A fitted model's guesses for real and hypothetical materials (not first-principles results)

Compound; Symmetry; Case; Method; Energy to exchange two nearby atoms [eV]
trigonal Al₄₀In₂₁; #157; Al–In antisite pair, charge: 0; ML-r2SCAN; -0.20
Sb2N; P-3m1; Sb and N on each other's sites, charge: 0; ML-r2SCAN+rVV10; 2.52